Rough figures, taken from calculations and perturbed at random

compound	symmetry	case	functional	remark	(−/0) CTL above the VBM [eV]
monoclinic HfO2	P21/c	Al on Hf's site next to Sr on Hf's site	approximate DFT-HSE06	the host may rearrange around Al_Hf–Sr_Hf(0); the host may rearrange around Al_Hf–Sr_Hf(-1)	0.55